Estimates for ideal, clean interfaces

Crystal; Theory; Remark; Work of separation [J/m²]
Pm-3m MgAu(110) on Fd-3m LaPt2(100); ML-r2SCAN+rVV10; -; 2.32
hexagonal NbN(101̄2)/rhombohedral RbIO₃(112̄0) interface; ML-r2SCAN+rVV10; this method failed a lab check: work of separation; 4.61
monoclinic MgV₂O₆(001)/ε-ZnO₂H₂(001) interface; ML-r2SCAN+rVV10; -; 0.97
CsCl-type ThTe(110)/tetragonal Cu₂HgGeS₄(110) interface; ML-r2SCAN+rVV10; this method failed a lab check: work of separation; 1.94
hexagonal Ru(0001)/hexagonal Sr(101̄0) interface; ML-r2SCAN+rVV10; -; 2.47
cubic Y₃Al₅O₁₂(100)/orthorhombic FeP₂(101) interface; ML-r2SCAN+rVV10; -; 1.08
Pm-3m LuPd(110) on Im-3m Ta(110); ML-r2SCAN+rVV10; -; 3.74
spinel ZnCr₂O₄(110)/orthorhombic BaMgF₄(010) interface; ML-r2SCAN+rVV10; -; 0.89
tetragonal WB(001)/monoclinic Zn₂V₂O₇(021) interface; ML-r2SCAN+rVV10; this method failed a lab check: work of separation; 0.94
hexagonal Cd(101̄0)/orthorhombic AlGaN₂(100) [wurtzite (11-20)] interface; ML-r2SCAN+rVV10; this method failed a lab check: work of separation; 1.13
rhombohedral InF₃(011̄2)/orthorhombic ScAlN₂(100) [wurtzite (11-20)] interface; ML-r2SCAN+rVV10; -; 2.89
rhombohedral InBO₃(101̄1)/monoclinic TiS₃(001) interface; ML-r2SCAN+rVV10; -; 0.35
cubic Fe₄N(110)/cubic ScSe(100) interface; ML-r2SCAN+rVV10; -; 1.99
pyrite-type PdAs₂(100)/cubic Cu₃Au(100) interface; ML-r2SCAN+rVV10; -; 2.52
F-43m BN(110) on P63mc CdSe(11-20); ML-r2SCAN+rVV10; -; 0.3
monoclinic MoO₂(010)/cubic Laves phase ZrW₂(111) interface; ML-r2SCAN+rVV10; -; 4.06